La4Y8Mg3Sc2Pd4Pt3 (R-3m) | ML-r2SCAN meta-GGA | width of the photon-energy range with hyperbolic dispersion 0.000 eV
Y3TaRu2 (P4/mmm) | ML-r2SCAN meta-GGA | width of the photon-energy range with hyperbolic dispersion 0.000 eV
tetragonal HoMnCu₅Pd₄Ru₂ (I4/mmm, #139) | ML-r2SCAN meta-GGA | width of the photon-energy range with hyperbolic dispersion 0.000 eV
hexagonal ScMgIn (P6₃/mmc, #194) | ML-r2SCAN meta-GGA | width of the photon-energy range with hyperbolic dispersion 0.000 eV
orthorhombic Ca₃IrAg (Cmcm, #63) | ML-r2SCAN meta-GGA | width of the photon-energy range with hyperbolic dispersion 0.000 eV
orthorhombic LaMgGa₃ (Cmcm, #63) | ML-r2SCAN meta-GGA | width of the photon-energy range with hyperbolic dispersion 0.000 eV
tetragonal ScMg₂Pt₉ (P4/mmm, #123) | ML-r2SCAN meta-GGA | width of the photon-energy range with hyperbolic dispersion 0.000 eV
monoclinic Ba₁₄Ca₇Mn₂₂Ir₆Ru₅ (C2/m, #12) | ML-r2SCAN meta-GGA | width of the photon-energy range with hyperbolic dispersion 0.000 eV
orthorhombic Ta₅Ti₅In₂C₈ (Pmm2, #25) | ML-r2SCAN meta-GGA | width of the photon-energy range with hyperbolic dispersion 0.000 eV
Ca5Rh6Cu (Immm) | ML-r2SCAN meta-GGA | width of the photon-energy range with hyperbolic dispersion 0.000 eV
tetragonal Mg₂Ni₄Sb₃As (P4̄m2, #115) | ML-r2SCAN meta-GGA | width of the photon-energy range with hyperbolic dispersion 0.000 eV
tetragonal TaTiBeVGe₃ (I4̄2m, #121) | ML-r2SCAN meta-GGA | width of the photon-energy range with hyperbolic dispersion 0.000 eV
rhombohedral Ba₂PdRh (R3m, #160) | ML-r2SCAN+rVV10 | width of the photon-energy range with hyperbolic dispersion 0.000 eV
tetragonal Ca₄Au₃Bi₈ (P4̄m2, #115) | ML-r2SCAN+rVV10 | width of the photon-energy range with hyperbolic dispersion 0.000 eV
tetragonal Ni₂PdP (I4̄, #82) | ML-r2SCAN meta-GGA | width of the photon-energy range with hyperbolic dispersion 0.000 eV
tetragonal Ti₂LaO (I4₁/amd, #141) | ML-r2SCAN meta-GGA | width of the photon-energy range with hyperbolic dispersion 0.000 eV